Machine-learning estimates, not calculations

HfO2, 0 state of interstitial C, polar orthorhombic by ML-HSE06 -> energy barrier for diffusion (excluding formation) 1.48 eV
Y2O3 in Ia-3, As interstitial, q = +5, bixbyite by ML-predicted r2SCAN -> migration enthalpy 2.15 eV
LiTaO3, S_O–V_O complex with charge 0, rhombohedral by ML-HSE06 -> energy barrier for diffusion (excluding formation) 3.59 eV
InP in F-43m, +1 state of Ti in interstitial configuration, zinc-blende by ML-estimated r2SCAN -> kinetic barrier to long-range diffusion 1.33 eV
TiO2 in I41/amd, F migration by the vacancy mechanism, anatase, on O's site, paired with a vacancy of O, charge +3 by estimated HSE06 -> diffusion barrier 1.35 eV
Al2O3, Ni_i in charge state +1, θ-phase by surrogate r2SCAN -> energy barrier for diffusion (excluding formation) 0.23 eV
GaP, Sn_int carrying total charge 0, zinc-blende by ML-estimated r2SCAN -> long-range migration barrier 0.81 eV
rhombohedral LaAlO3, Pd(i) in charge state 0 by ML-estimated HSE06 -> rate-limiting migration barrier 1.27 eV